Compound & Symmetry & Method & Result \\
\hline
Ni$_6$GaSe$_2$ & I4mm, #107 & ML-r2SCAN & Drude plasma frequency 2.45 eV \\
Pu2C3-type La$_2$C$_3$ & - & ML-r2SCAN & Drude plasma frequency 1.65 eV \\
U5Re3C8 & P4/mbm & ML-r2SCAN & Drude plasma frequency 1.54 eV \\
Mg3GaAg2Pd2Au4 & P-6m2 & ML-r2SCAN & Drude plasma frequency 6.20 eV \\
Sc$_4$Zn$_3$Ge & R$\bar{3}$m, #166 & ML-r2SCAN & Drude plasma frequency 3.18 eV \\
Tb$_5$Ge$_3$C & Pm, #6 & ML-r2SCAN & Drude plasma frequency 1.92 eV \\
Ca$_3$Pd$_4$Al$_2$ & R3m, #160 & ML-r2SCAN & Drude plasma frequency 4.33 eV \\
Hf$_3$Mg$_2$Ni$_{12}$Ag & P$\bar{4}$3m, #215 & ML-r²SCAN, from the Fermi surface & direction-averaged plasma frequency 2.72 eV \\